# Predictions of a model fitted to DFT for possibly hypothetical materials (not simulated directly)

* P-3m1 Pr2O2S(0001) on F-43m GaAs(111)B, fit 3: ML-r²SCAN+rVV10 with HSE06 band edges (remark: 4f levels left out) band offset VBM(film) − VBM(substrate) -1.50 eV
* SnSe(010) [Cmcm]/cubic TiPtGe(100) heterojunction, coincidence cell 3: ML-r²SCAN+rVV10 with HSE06 band edges band offset VBM(film) − VBM(substrate) 0.02 eV